# ML estimates (not simulated directly)

We ran ML-HSE06 hybrid DFT on zinc replacing antimony in Ba3SbN (P6_3/mmc, no. 194) (remark: further charges may be stable) and found that its (+/0) thermodynamic transition level above the valence band edge is 0.65 eV.
When AgZn2In (Cm, no. 8) is calculated with ML-r2SCAN meta-GGA, the ΔHf is 0.05 eV atom⁻¹.
When BiNi2WO8 (Cmmm) is calculated with ML-r2SCAN meta-GGA (remark: without LO-TO splitting), the highest Γ-point phonon frequency is 788 cm^-1.
When the SiO2–largely disordered PtTi interface is calculated with ML-r2SCAN meta-GGA (remark: a learned potential made the glass; this method failed a lab check), the effective metal work function is 3.93 eV.
When AlV4RuO13 (Pc, no. 7) is calculated with ML-r2SCAN+U, the incompressibility is 58 GPa.
When the PbTiO3–LaIn0.5Sc0.5O3 heterointerface on a (001) LaAlO3 substrate is calculated with an ML model of a dielectric-dependent hybrid+SOC (remark: this method failed a lab check), the conduction-band offset (LaSc0.5In0.5O3 minus PbTiO3) is 3.01 eV.
When (ClH4)2Nd2(CO3)(C2O4)3·2H2O (P-1, no. 2) is calculated with ML-HSE06 hybrid DFT (remark: 4f levels left out), the estimated band gap Eg is 4.78 eV.
We ran ML-r2SCAN with HSE06 band edges on palladium replacing copper in Cu2BeSnS4 (I-42m, no. 121) (in the growth that favours it most) (remark: further charges may be stable) and found that its E_form (EF at midgap) is 1.32 eV.
We ran ML-r2SCAN meta-GGA on the AgZn2(PO4)2(10-1) surface (P2_1/c, no. 14) and found that its surface energy is 0.61 J/m².
We ran ML-r2SCAN+rVV10 with HSE06 band edges on a Cu (100) contact to single-layer Bi2Se3 (remark: this method failed a lab check) and found that its ΦBn is -0.80 eV.
We ran ML-HSEsol on NaBiGe23P7S32 (P-42m, no. 111) and found that its estimated band gap Eg is 0.00 eV.
When the (021) surface of Y3Pd3Co (Cmcm) is calculated with an ML model of the study of adsorption in HSE06+D4 (starting from r2SCAN's structures), the adsorption energy ΔE_S calculated with HSE06+D4 is -3.31 eV.
When amorphous Nb21W7As8Se64 is calculated with ML-r2SCAN with HSE06's shift (remark: a learned potential made the glass; this method failed a lab check), the estimated Tauc bandgap Eg is 1.68 eV.
We ran ML-r2SCAN+rVV10 on the LiAl5Ge2Se14(010) surface (Pmna, no. 53) and found that its ionization energy is 5.72 eV.
We ran ML-r2SCAN meta-GGA on the Hf3WBi4(01-12) surface (R-3m, no. 166) and found that its E_vac − EF is 4.16 eV.
We ran ML-HSE06+SOC on the InP0.4375As0.5625–In0.3125Ga0.6875As0.8125P0.1875 heterointerface on a (001) InAs substrate (remark: this method failed a lab check) and found that its conduction-band offset (In0.3125Ga0.6875As0.8125P0.1875 minus InAs0.5625P0.4375) is -0.03 eV.
When Mn3Sn(SiO4)4 (Pm, no. 6) is calculated with ML-r2SCAN+U, the electron effective mass is 5.3 m₀.
We ran ML-r2SCAN with HSE06 band edges on Ti3Ga on 3C-SiC(110) (remark: this method failed a lab check) and found that its ΦBn is 0.28 eV.
We ran ML-r2SCAN+rVV10 on RbNpS2 (R-3m, no. 166) and found that its estimated band gap Eg is 0.52 eV.
When aluminum replacing germanium in CuGePS (R3m, no. 160) is calculated with ML-HSE06 hybrid DFT (remark: further charges may be stable), the (0/−) thermodynamic transition level above the valence band edge is 0.06 eV.
When BiAuO2 (Pnma, no. 62) is calculated with ML-r2SCAN meta-GGA, the estimated band gap Eg is 1.28 eV.
We ran ML-HSE06+SOC on the In0.625Ga0.375As0.9375P0.0625–Hg0.25Cd0.75S0.4375Se0.5625 heterointerface on a (001) InP substrate (remark: this method failed a lab check) and found that its conduction-band offset (Hg0.25Cd0.75S0.4375Se0.5625 minus In0.625Ga0.375As0.9375P0.0625) is -0.19 eV.
When Ba2HfTaO6 (Cmmm, no. 65) is calculated with ML-r2SCAN meta-GGA, the shear modulus G is 99 GPa.
We ran ML-r2SCAN+rVV10 on amorphous Ge60Ti40 oxide (remark: a learned potential made the glass) and found that its formation energy per atom (E_form) is -2.33 eV atom⁻¹.